ML-r2SCAN predicts that SiGe(001) contacted by NbGe2 has a γ_int of 1.2 J/m2.

ML-r2SCAN+rVV10 gives a CsNaWO4(210) slab in F-43m an IP of 6.1 eV.